ML estimates for real and hypothetical materials (not simulated directly):

formula  space group  theory  electronic band gap at the r2SCAN level without SOC [eV]
orthorhombic SrB4Se7  Pmn2_1, orthorhombic  ML-r2SCAN meta-GGA  2.63
monoclinic KNaTlF5  C2/c, monoclinic  ML-r2SCAN meta-GGA  3.94
Ba3Al2MoO9  P-3m1  ML-r2SCAN meta-GGA  1.81
Ba5Gd6Lu4Sc10O35  Cc  ML-r2SCAN meta-GGA  3.92
cubic CsAg3HfSe4  P-43m, cubic  ML-r2SCAN meta-GGA  1.81
trigonal RbCdScCl6  P-31c, trigonal  ML-r2SCAN meta-GGA  4.43
cubic Sr2PdThO6  Fm-3m, cubic  ML-r2SCAN meta-GGA  2.14
Na3OCl  Pm-3m  ML-r2SCAN meta-GGA  2.58